{"formula": "amorphous Si65Al28Y7 oxide", "xc": "ML-DFT (r2SCAN)", "remark": "a learned potential made the glass", "ΔE_f [eV atom⁻¹]": -3.02}
{"formula": "non-crystalline 49.1GeO2·31.1MgO·11.4Al2O3·8.4Ta2O5", "xc": "ML-DFT (r2SCAN)", "remark": "a learned potential made the glass", "ΔE_f [eV atom⁻¹]": -2.61}
{"formula": "non-crystalline Si0.95Sc0.05O1.158N0.545", "xc": "ML-DFT (r2SCAN)", "remark": "a learned potential made the glass", "ΔE_f [eV atom⁻¹]": -2.25}
{"formula": "non-crystalline Ga14As6Se63S17", "xc": "ML-r²SCAN+D3", "remark": "a learned potential made the glass", "ΔE_f [eV atom⁻¹]": -0.15}
{"formula": "non-crystalline Ge27As18Sb9Se31S15", "xc": "ML-r²SCAN+D3", "remark": "a learned potential made the glass", "ΔE_f [eV atom⁻¹]": -0.09}
{"formula": "amorphous Si54Sc32Sr8La6 oxynitride with 31% N", "xc": "ML-DFT (r2SCAN)", "remark": "a learned potential made the glass", "ΔE_f [eV atom⁻¹]": -2.64}
{"formula": "amorphous Al46La40Si14 oxide", "xc": "ML-DFT (r2SCAN)", "remark": "a learned potential made the glass", "ΔE_f [eV atom⁻¹]": -3.37}
{"formula": "amorphous Si15Sb8Te77", "xc": "ML-r²SCAN+D3", "remark": "a learned potential made the glass", "ΔE_f [eV atom⁻¹]": 0.06}
{"formula": "non-crystalline 30.3Al2O3·59.2SiO2·10.6Sc2O3", "xc": "ML-DFT (r2SCAN)", "remark": "a learned potential made the glass", "ΔE_f [eV atom⁻¹]": -3.11}
{"formula": "amorphous As79Sr21 oxide", "xc": "ML-DFT (r2SCAN)", "remark": "a learned potential made the glass", "ΔE_f [eV atom⁻¹]": -2.07}
{"formula": "amorphous Si72La24Sc4 oxide", "xc": "ML-DFT (r2SCAN)", "remark": "a learned potential made the glass", "ΔE_f [eV atom⁻¹]": -3.14}
{"formula": "non-crystalline Ge37Si8As24S31", "xc": "ML-r²SCAN+D3", "remark": "a learned potential made the glass", "ΔE_f [eV atom⁻¹]": -0.10}
{"formula": "non-crystalline Si0.54La0.4Ti0.06O0.9N0.6", "xc": "ML-DFT (r2SCAN)", "remark": "a learned potential made the glass", "ΔE_f [eV atom⁻¹]": -2.50}
{"formula": "non-crystalline Ge29Si11As11Se49", "xc": "ML-r²SCAN+D3", "remark": "a learned potential made the glass", "ΔE_f [eV atom⁻¹]": -0.16}
{"formula": "non-crystalline 53.1MgO·33.9SiO2·13Al2O3", "xc": "ML-DFT (r2SCAN)", "remark": "a learned potential made the glass", "ΔE_f [eV atom⁻¹]": -2.97}
{"formula": "amorphous Mg49Si46Ta5 oxynitride with 24% N", "xc": "ML-DFT (r2SCAN)", "remark": "a learned potential made the glass", "ΔE_f [eV atom⁻¹]": -2.44}